At the ML-HSE06 level, iron(II) iodide (C2/m) shows a high-frequency dielectric constant of 4.98.